formula & functional & remark & predicted Tauc bandgap E$_{g}$ [eV] \\
\hline
22.7Nb$_{2}$O$_{5}$·44.2TiO$_{2}$·33.1TeO$_{2}$ glass & ML-r2SCAN with HSE06's shift & a learned potential made the glass; this method failed a lab check & 3.8 \\
26.4P$_{2}$O$_{5}$·45HfO$_{2}$·20.2Y$_{2}$O$_{3}$·8.5La$_{2}$O$_{3}$ glass & ML-r2SCAN with HSE06's shift & a learned potential made the glass; this method failed a lab check & 6.1 \\
Si$_{0.61}$Al$_{0.39}$O$_{1.673}$N$_{0.088}$ glass & ML-r2SCAN with HSE06's shift & a learned potential made the glass; this method failed a lab check & 6.2 \\
amorphous Ge12Se81Te7 & ML-r2SCAN with HSE06's shift & a learned potential made the glass; this method failed a lab check & 1.4 \\
Ge$_{7}$Sb$_{28}$Te$_{30}$Se$_{35}$ glass & ML-r2SCAN with HSE06's shift & a learned potential made the glass; this method failed a lab check & 1.0 \\
amorphous Sr88Al12 oxide & ML-r2SCAN with HSE06's shift & a learned potential made the glass; this method failed a lab check & 3.9 \\
Al$_{0.45}$Bi$_{0.25}$Si$_{0.17}$Mg$_{0.13}$O$_{1.068}$N$_{0.301}$ glass & ML-r2SCAN with HSE06's shift & a learned potential made the glass; this method failed a lab check & 3.6 \\
amorphous Ge12Se40Te48 & ML-r2SCAN with HSE06's shift & a learned potential made the glass; this method failed a lab check & 0.8 \\
amorphous Al80Zr10Si10 oxynitride with 50% N & ML-r2SCAN with HSE06's shift & a learned potential made the glass; this method failed a lab check & 4.0 \\
62ZnO·31ZrO$_{2}$·7TeO$_{2}$ glass & ML-r2SCAN with HSE06's shift & a learned potential made the glass; this method failed a lab check & 3.8 \\
Ge$_{14}$As$_{53}$Se$_{33}$ glass & ML-r2SCAN with HSE06's shift & a learned potential made the glass; this method failed a lab check & 1.1 \\
56.4Ta$_{2}$O$_{5}$·25.5Nb$_{2}$O$_{5}$·18.2TiO$_{2}$ glass & ML-r2SCAN with HSE06's shift & a learned potential made the glass; this method failed a lab check & 4.3 \\
75.9SiO$_{2}$·17.1GeO$_{2}$·7B$_{2}$O$_{3}$ glass & ML-r2SCAN with HSE06's shift & a learned potential made the glass; this method failed a lab check & 6.4 \\
72.6WO$_{3}$·27.4La$_{2}$O$_{3}$ glass & ML-r2SCAN with HSE06's shift & a learned potential made the glass; this method failed a lab check & 4.4 \\
53.8HfO$_{2}$·38.7TiO$_{2}$·7.5Al$_{2}$O$_{3}$ glass & ML-r2SCAN with HSE06's shift & a learned potential made the glass; this method failed a lab check & 4.3 \\
amorphous Hf38Nb33W15Si14 oxide & ML-r2SCAN with HSE06's shift & a learned potential made the glass; this method failed a lab check & 4.2 \\
amorphous Sn65Si35 oxynitride with 28% N & ML-r2SCAN with HSE06's shift & a learned potential made the glass; this method failed a lab check & 2.8 \\
amorphous Al58Si42 oxynitride with 12% N & ML-r2SCAN with HSE06's shift & a learned potential made the glass; this method failed a lab check & 5.7 \\
Bi$_{0.83}$Ti$_{0.17}$O$_{0.826}$N$_{0.506}$ glass & ML-r2SCAN with HSE06's shift & a learned potential made the glass; this method failed a lab check & 2.4 \\
64HfO$_{2}$·36BaO glass & ML-r2SCAN with HSE06's shift & a learned potential made the glass; this method failed a lab check & 5.4 \\
57SrO·43ZrO$_{2}$ glass & ML-r2SCAN with HSE06's shift & a learned potential made the glass; this method failed a lab check & 5.1 \\
73.9Al$_{2}$O$_{3}$·26.1SrO glass & ML-r2SCAN with HSE06's shift & a learned potential made the glass; this method failed a lab check & 5.4 \\
43.9HfO$_{2}$·18.9Ga$_{2}$O$_{3}$·34.1WO$_{3}$·3In$_{2}$O$_{3}$ glass & ML-r2SCAN with HSE06's shift & a learned potential made the glass; this method failed a lab check & 4.2 \\
74.2TiO$_{2}$·25.8Nb$_{2}$O$_{5}$ glass & ML-r2SCAN with HSE06's shift & a learned potential made the glass; this method failed a lab check & 4.1 \\